Learned estimates of DFT results for real and hypothetical materials (not first-principles results).

With ML-r²SCAN, we obtain for Cr5Pd6Rh [Cmmm, no. 65] a Drude plasma frequency of 3.17 eV.

Calculations on CaMg2Se3 [Cc, no. 9] with ML-r²SCAN yield a r2SCAN-calculated ε_inf of 4.22.

Calculations on amorphous Si0.66Y0.34O0.95N0.58 with ML-r²SCAN (remark: a learned potential made the glass) yield a predicted gap with tail states of 3.54 eV.

With ML-r2SCAN+D3, we obtain for amorphous Se67Ge17Sb16 (remark: a learned potential made the glass) a ΔEf of -0.17 eV per atom.

Calculations on AgMg(110)/Ta-terminated tungsten carbide-type TaN(10−11) with ML-r2SCAN+rVV10 (remark: this method failed a lab check) yield an interface separation energy of 2.68 J m-2.

Calculations on Ga3SiGe2I3O6 [C2/m] with ML-r2SCAN+rVV10 yield a predicted band gap Eg of 2.00 eV.

Calculations on amorphous In2O3-ZrO2 (molar ratio 90.5:9.5) with ML-r²SCAN (remark: a learned potential made the glass) yield a static k value of 16.6.

With ML-r²SCAN, we obtain for BiCs3F15Na2Zn2 [P-1, no. 2] a hole mass of 13.7 m_0.

With ML-r²SCAN, we obtain for ZrNi/a-Al2O3 (remark: a learned potential made the glass) a work per unit area to separate the interface without relaxation of 2.97 J m-2.

Calculations on Au(001) on Ca-ended CaSnO3(010) (orthorhombic perovskite structure) with ML-r2SCAN+rVV10 with HSE06 band edges yield an n-SBH of 1.45 eV.

With ML-r²SCAN, we obtain for the (0001) surface of Er2Al3P2 [R-3c] a vacuum work function of 4.06 eV.

Calculations on Hg3O21S4Te2 [P2_1/c, no. 14] with ML-r2SCAN+U yield a CBM effective mass of 0.96 m_0.

Calculations on ordered ZnSe0.8S0.2 [I-4m2, no. 119] with ML-r²SCAN yield a formation energy from the elements of -0.87 eV per atom.

With ML-r²SCAN, we obtain for P8W [P-31m, no. 162] an incompressibility of 99 GPa.

With ML-r²SCAN, we obtain for Cu2In2Sn [P6_3/mmc, no. 194] a formation energy from the elements of -0.01 eV per atom.

Calculations on amorphous As27Sn7Te66 with ML-r2SCAN+rVV10 (remark: a learned potential made the glass) yield a density (d) of 5.59 g cm⁻³.

With ML-r2SCAN+rVV10, we obtain for P6/mmm YSi2(10-10) on Pnma CaZrO3(010) (remark: this method failed a lab check) a work of separation per unit area of 1.23 J m-2.

Calculations on NTa2Zr(1 1 0) [P4/nmm, no. 129] with an ML model of the study of adsorption in HSE06 (starting from r2SCAN's structures) yield a H adsorption energy (HSE06) of -1.28 eV.

Calculations on a Na0.5K0.5TaO3/AgTaO3 heterostructure, coherently strained to (001)-oriented PrScO3 with an ML model of a dielectric-dependent hybrid + SOC (remark: this method failed a lab check) yield a barrier height for holes going from K0.5Na0.5TaO3 to AgTaO3 of -0.58 eV.

Calculations on ordered SrIn0.75Ga0.25(0 0 1) [P4/mmm, no. 123] with ML-r²SCAN yield a vacuum work function of 3.46 eV.

Calculations on N on Te's site in ZnTe [F-43m] with ML-HSE (remark: further charges may be stable) yield a (0/-) level relative to the valence band maximum of 0.08 eV.

Calculations on Al8Si [I4/mmm] with ML-GGA-PBEsol yield an incompressibility of 89 GPa.

With ML-r2SCAN+rVV10, we obtain for TaAs(101) covered by NbB(111), coincidence cell 4 (remark: this method failed a lab check) a work of separation per unit area of 3.49 J m-2.

Calculations on Au8CoGa4PtSr2 [P-43n, no. 218] with ML-r²SCAN yield a Drude plasma frequency of 3.74 eV.

With ML-r²SCAN, we obtain for IO4PPb2 [P2_1/c, no. 14] a hole mass of 1.42 m_0.

With ML-r²SCAN, we obtain for GeLaPrRh4Sn [P-6m2, no. 187] (remark: 4f levels left out) a predicted band gap Eg of 0.00 eV.

Calculations on 4H-SiC with an a-Sr0.8Al0.2S0.8N0.2 overlayer with ML-r2SCAN with hybrid band edges (remark: a learned potential made the glass; this method failed a lab check) yield a barrier height for electrons going from 4H-SiC to Sr0.8Al0.2S0.8N0.2 of -0.11 eV.

With ML-HSE, we obtain for Hf6InAl [P4/mmm] a predicted band gap Eg of 0.00 eV.

Calculations on Au2Ba2Mn [C2/m, no. 12] with ML-r2SCAN+rVV10 yield a Drude plasma frequency of 2.02 eV.

With ML-r²SCAN, we obtain for B7Ga24N32Os(1 -1 0) [P1, no. 1] (from the bulk band edges) a valence band maximum below the vacuum level of 4.85 eV.

Calculations on a-SiO2/a-HfO2 (oxide layer: 50% B + 50% Mg) with ML-r²SCAN (remark: a learned potential made the glass; this method failed a lab check; the HfO2 is largely crystalline) yield a shift in threshold voltage of -0.281 V.

With ML-r²SCAN, we obtain for YPd6Cu6 [Immm] a formation energy from the elements of -0.29 eV per atom.